According to ML-r2SCAN+rVV10, As5Te95 glass (remark: a learned potential made the glass) has a mass density of 5.72 g/cm^3. At the ML-DD-RSH-CAM level, the Al_Sn defect in tetragonal Tl2MgSnS4 (I-42m) (remark: further charges may be stable) shows a charge-state transition level (-1/0) referenced to the VBM of 0.09 eV.